# Surrogate-model predictions for known or invented materials (not first-principles results)

two-layer TiRuSe4 / ML-r2SCAN+rVV10 (remark: this method failed a lab check) / work of separation: 0.359 J/m²
largely disordered Tl3In–a-HfO2 interface / ML-DFT-r2SCAN (remark: a learned potential made the glass; this method failed a lab check) / effective work function: 3.91 eV
non-crystalline Zr0.59La0.32Ba0.09O1.75 / ML-r2SCAN+rVV10 (remark: a learned potential made the glass) / Young's modulus: 100 GPa
YZnWCl5F5 in #2, at 300 K / ML-DFT-r2SCAN / isotopically pure lattice thermal conductivity: 1.16 W/(m K)